Machine-learning estimates, not calculations

When a complex of carbon substituting for oxygen and an interstitial vanadium atom in quartz (SiO2) [No. 154] is calculated with surrogate DFT-HSE06 (remark: shallow levels aren't counted), the transition level above valence band (+2/+1) is 1.54 eV.
When a Ta_Ca-Zr_Ca pair in cubic CaF2 is calculated with surrogate DFT-HSE06 (remark: shallow levels aren't counted), the transition level above valence band (0/-1) is 8.27 eV.
We ran ML-predicted DFT-HSE06 on an As_N-Mn_Al pair in 2H-AlN (remark: shallow levels aren't counted) and found that its transition level above valence band (+2/+1) is 1.19 eV.
We ran ML-DFT-HSE06 on an Ag_Si-Te_Si pair in 4H-SiC (remark: shallow levels aren't counted) and found that its transition level above valence band (-1/-2) is 3.11 eV.
When a C_Zr-Ni_i pair in zircon (ZrSiO4) is calculated with ML-predicted DFT-HSE06 (remark: shallow levels aren't counted), the transition level above valence band (+1/0) is 3.29 eV.
We ran surrogate DFT-HSE06 on a Na_Ce-Mn_i pair in fluorite CeO2 (remark: shallow levels aren't counted) and found that its transition level above valence band (-1/-2) is 2.85 eV.
When a La_Ge-H_i pair in rutile GeO2 [No. 136] is calculated with ML-DFT-HSE06 (remark: shallow levels aren't counted), the transition level above valence band (+2/+1) is 0.19 eV.
We ran ML-predicted DFT-HSE06 on a vacancy of Si next to interstitial Ni in diamond cubic Si [Fd-3m] (remark: shallow levels aren't counted) and found that its transition level above valence band (-1/-2) is 0.97 eV.
We ran ML-estimated DFT-HSE06 on an As_Zn-Li_Ga pair in monoclinic InGaZnO4 [No. 10] (chemically ordered alloy) (remark: shallow levels aren't counted) and found that its transition level above valence band (+1/0) is 2.39 eV.
When Te on O's site next to Y on Al's site in theta-Al2O3 [C2/m] is calculated with ML-predicted DFT-HSE06 (remark: shallow levels aren't counted), the transition level above valence band (+3/+2) is 0.59 eV.
We ran ML-DFT-HSE06 on a Sn_Hf-Ni_i pair in m-HfO2 (remark: shallow levels aren't counted) and found that its transition level above valence band (+3/+2) is 1 eV.
When a Cd_Be-F_O pair in bromellite (BeO) is calculated with ML-predicted DFT-HSE06 (remark: shallow levels aren't counted), the transition level above valence band (+1/-1) is 6.69 eV.
We ran ML-estimated DFT-HSE06 on a Li_La-Lu_La pair in rhombohedral LaAlO3 (remark: shallow levels aren't counted) and found that its transition level above valence band (0/-1) is 0.7 eV.
When a B_Sc-Fe_i pair in cubic Sc2O3 is calculated with surrogate DFT-HSE06 (remark: shallow levels aren't counted), the transition level above valence band (+4/+3) is 0.04 eV.
When a Ga_O-N_O pair in monoclinic ZrO2 is calculated with ML-DFT-HSE06 (remark: shallow levels aren't counted), the transition level above valence band (-2/-3) is 4.58 eV.
We ran estimated DFT-HSE06 on an Al_B-Na_i pair in cubic BN (remark: shallow levels aren't counted) and found that its transition level above valence band (0/-1) is 5.78 eV.
We ran ML-estimated DFT-HSE06 on a vacancy of Cu next to interstitial Fe in Cu2O [Pn-3m] (remark: shallow levels aren't counted) and found that its transition level above valence band (+1/0) is 1.41 eV.
We ran ML-estimated DFT-HSE06 on a Ti_Zn-K_i pair in zinc-blende ZnS [No. 216] (remark: shallow levels aren't counted) and found that its transition level above valence band (+2/+1) is 1.57 eV.
When a V_Mg-C_i pair in cubic MgO [No. 225] is calculated with estimated DFT-HSE06 (remark: shallow levels aren't counted), the transition level above valence band (+2/0) is 2.18 eV.
We ran surrogate DFT-HSE06 on Be on W's site next to a vacancy of W in 2H-WSe2 [P63/mmc] (remark: shallow levels aren't counted) and found that its transition level above valence band (-2/-3) is 1.2 eV.
When a Sc_In-V_In pair in zinc-blende InP [No. 216] is calculated with ML-predicted DFT-HSE06 (remark: shallow levels aren't counted), the transition level above valence band (0/-1) is 0.59 eV.
When Mn on C's site next to interstitial C in C [Fd-3m] is calculated with ML-predicted DFT-HSE06 (remark: shallow levels aren't counted), the transition level above valence band (0/-1) is 3.52 eV.
We ran ML-estimated DFT-HSE06 on a Nb_Al-Nb_Al pair in zinc-blende AlAs [No. 216] (remark: shallow levels aren't counted) and found that its transition level above valence band (+1/0) is 1.14 eV.
When a C_O-F_O pair in wurtzite ZnO is calculated with ML-DFT-HSE06 (remark: shallow levels aren't counted), the transition level above valence band (+3/+1) is 0.38 eV.